According to ML-r²SCAN with HSE06 band edges, a Ga self-interstitial in ordered Al₀.₂₅Ga₀.₇₅N (space group No. 215) (remark: further charges may be stable) has a donor level (0/+1) above Ev of 3.6 eV.
At the ML-RPBE level, a (40-1)-oriented Sn₄Ti₂Pt surface (space group No. 12) shows an electron work function of 4.1 eV.
According to ML-r²SCAN+rVV10 with HSE06 band edges, cubic PrH₂(111) on a tetragonal HgCdTe₂(001) [zincblende (100)] substrate (remark: this method failed a lab check; 4f levels left out) has a ΦBn of -0.4 eV.
At the ML model of the study of adsorption in HSE06 (starting from r²SCAN's structures) level, a (10-10)-oriented AuPd₃Ag₄Zn₂Sr₃ surface (space group No. 194) shows a HSE06 adsorption energy of CO of -0.8 eV.
According to ML-DFT-r2SCAN, GaV₃B₈ (space group No. 47) has a predicted Eg of 0.0 eV.
At the ML-r²SCAN+rVV10 with HSE06 band edges level, cubic pyrochlore Ca₂Nb₂O₇(110) on cubic BP(110) shows a VBM of Ca₂Nb₂O₇ relative to BP of -1.4 eV.
According to ML-HSE06+SOC, the interface of In₀.₁₂₅Al₀.₅₆₂₅Ga₀.₃₁₂₅N with GaN, strained to AlN (0001) (remark: this method failed a lab check) has a VBM of In₀.₁₂₅Al₀.₅₆₂₅Ga₀.₃₁₂₅N relative to GaN of -0.2 eV.
At the ML-r²SCAN+rVV10 with HSE06 band edges level, orthorhombic K₂PtS₂(011) on cubic FeSi(100), lattice match 3 shows a VBM of K₂PtS₂ relative to FeSi of -0.8 eV.